Approximate values: calculated results with some random noise added.

The approximate HSE06 + SOC value of the VBM of Al₀.₇₅Ga₀.₂₅N relative to Al₀.₅₆₂₅Ga₀.₄₃₇₅N for Al0.75Ga0.25N/Al0.5625Ga0.4375N on AlN(0001) (remark: this method failed a lab check: barrier for holes) is -0.23 eV.
Property: VBM of AlAs₀.₄₃₇₅P₀.₅₆₂₅ relative to GaAs₀.₆₂₅P₀.₃₁₂₅Sb₀.₀₆₂₅; system: AlAs0.4375P0.5625/GaAs0.625P0.3125Sb0.0625 on GaAs(001); approximate HSE06 + SOC value: about -0.62 eV.
Modelling Ge/GaP0.5625Sb0.4375 on GaAs(110) with approximate HSE06 + SOC, one finds that the VBM of Ge relative to GaP₀.₅₆₂₅Sb₀.₄₃₇₅ is 0.40 eV.
For a Zn₀.₁₈₇₅Mg₀.₈₁₂₅S₀.₇₅Te₀.₂₅/Mg₀.₉₃₇₅Hg₀.₀₆₂₅S heterostructure on GaAs(001), the approximate HSE06 + SOC VBM of Zn₀.₁₈₇₅Mg₀.₈₁₂₅S₀.₇₅Te₀.₂₅ relative to Hg₀.₀₆₂₅Mg₀.₉₃₇₅S is 1.27 eV.
The table lists the approximate dielectric-dependent hybrid + SOC VBM of β-Al₁.₅In₀.₂₅Ga₀.₂₅O₃ relative to β-Al₁.₂₅Ga₀.₇₅O₃ for a β-Al₁.₅In₀.₂₅Ga₀.₂₅O₃/β-Ga₀.₇₅Al₁.₂₅O₃ heterostructure on β-Ga₂O₃(010) (remark: this method failed a lab check: barrier for holes) as -0.1 eV.
The approximate HSE06 + SOC prediction for the VBM of AlAs relative to In₀.₃₇₅Al₀.₁₂₅Ga₀.₅P of an AlAs/In₀.₃₇₅Al₀.₁₂₅Ga₀.₅P heterostructure on GaAs(001) is about -0.07 eV.
